Output of a DFT surrogate for real and hypothetical materials (not first-principles results)

Hf3Ti2Sb2Si (No. 63) by ML-HSE -> estimated band gap 0.00 eV
crystalline MoN on top of SiO2 by ML-r²SCAN (remark: a learned potential made the glass; this method failed a lab check) -> effective work function 4.04 eV
Ca6TiO8 (No. 225) by ML-r²SCAN -> estimated band gap 3.93 eV
InPaO4 (C2/m), at 300 K by ML-r²SCAN -> isotopically pure lattice thermal conductivity 8.5 W/(m K)
glassy Zn0.6Ga0.24Al0.16O1.2 by ML-r²SCAN (remark: a learned potential made the glass) -> static dielectric constant 11.3
fluorite-type RaF2 (110) covered by monoclinic Ta2O5 (100) by ML-r2SCAN+rVV10 with HSE06 band edges -> valence offset (film less substrate) 1.50 eV
Nb3W(105) surface (No. 71) by an ML model of the study of adsorption in HSE06 (starting from r2SCAN+rVV10's structures) -> adsorption energy of S by HSE06 -3.40 eV
MnAlGe (No. 129), Al_i diffusion, path: the easiest by ML-r2SCAN on a learned potential's paths -> migration barrier 0.78 eV
Sc3CoC4 on Si(111), with segregated P by ML-r2SCAN with HSE06 band edges (remark: this method failed a lab check) -> electron barrier 0.35 eV
Pb3Sb4O9 (R3m) by ML-HSE -> estimated band gap 3.09 eV
glassy Si0.93La0.07OxNy (N/(N+O) = 0.14) by ML-r²SCAN (remark: a learned potential made the glass) -> static dielectric constant 5.60
La3In on 3C-SiC(110) by ML-r²SCAN -> interface energy 1.31 J/m²